## RhPt6Au [C2/m]
ML-r2SCAN meta-GGA results
formation energy: 0.03 eV/atom